NiHf3O6 [R-3] / ML-r²SCAN (remark: without LO-TO splitting) / highest phonon wavenumber at q = 0 (without LO–TO splitting) 676 cm⁻¹
AgCd₂ScS₄ [Cm, monoclinic] / ML-r2SCAN+rVV10 (remark: without LO-TO splitting) / highest phonon wavenumber at q = 0 (without LO–TO splitting) 359 cm⁻¹